Properties predicted by machine learning for possibly hypothetical materials (not first-principles results)

formula & symmetry & system & theory & remark & result \\
\hline
Ba$_{2}$Pd$_{6}$AuSn & C2/m, #12 & - & ML-DFT-r2SCAN & - & resistivity times mean free path 26.8 ×10⁻¹⁶ Ω m² \\
NaLiCa$_{2}$Cr$_{2}$H$_{12}$ & P2/m, #10 & temp. 300 K & ML-r2SCAN+U & - & heat capacity weighted anharmonic linewidth percent of frequency 2.54 \\
AsSeTe & C2/m, #12 & - & ML-r2SCAN with spin–orbit coupling & - & valence spin splitting 0.00 meV \\
Mo$_{4}$CoSn & P4/mcc, #124 & - & ML-DFT-PBEsol & - & density 10.1 g/cm³ \\
CaSbF$_{7}$ & R-3, #148 & - & ML-DFT-r2SCAN & - & highest longitudinal phonon frequency at gamma 697 cm-1 \\
V$_{5}$S$_{9}$ & Cm, #8 & - & ML-DFT-r2SCAN & - & absorption of a small sphere in water (400 to 700 nm) 12.7 μm²/μm³ \\
Mo$_{2}$N on top of Ga$_{2}$AsSb(001) & - & - & ML-r2SCAN with HSE06 band edges & this method failed a lab check & hole barrier 0.23 eV \\
Th$_{8}$VAs$_{12}$Ru$_{16}$ & Im-3m, #229 & - & ML-DFT-r2SCAN & - & absorption of a small sphere in water (700 to 1350 nm) 3.68 μm²/μm³ \\
Sr$_{4}$GeAs$_{4}$ & P-43n, #218 & - & ML-r2SCAN+rVV10 shifted to the HSE06 gap & - & predicted onset above band gap 0.201 eV \\
B2 NdZn(110)/rhombohedral B$_{6}$P(10-11) stack & - & - & ML-r2SCAN+rVV10 & - & shortest distance across 2.28 Å \\
Ti8Nb7MoP8C8 & R-3m & - & ML-DFT-r2SCAN & - & volume 12.9 Å³/atom \\
non-crystalline Al22.1Si16.7O50.1N11 & - & - & ML-r2SCAN+rVV10 & a learned potential made the glass & mean bond length 1.755 Å \\
AgHfCl$_{5}$ & Immm, #71 & - & ML-r2SCAN shifted to the HSE06 gap & - & refractive index at long wavelengths 1.89 \\
Cu$_{2}$Sr$_{3}$Br$_{8}$ & C2/m, #12 & - & ML-r2SCAN+rVV10 shifted to the HSE06 gap & - & Abbe number 30.2 \\
Ti3Zn3Mo3W2O24 & Pc & at 300 K & ML-DFT-r2SCAN & - & lattice thermal conductivity in 100 nm grains 1.27 W/(m K) \\
SrGe$_{2}$P$_{2}$ & P4$_{2}$mc, #105 & - & ML-DFT-r2SCAN & - & highest longitudinal phonon frequency at gamma 379 cm-1 \\